Machine-learning estimates, not calculations

Calculations on a Hf interstitial next to an O interstitial in m-HfO2 with surrogate HSE06 (remark: shallow levels aren't counted) yield a (0/+) donor level above the valence band of 4.31 eV.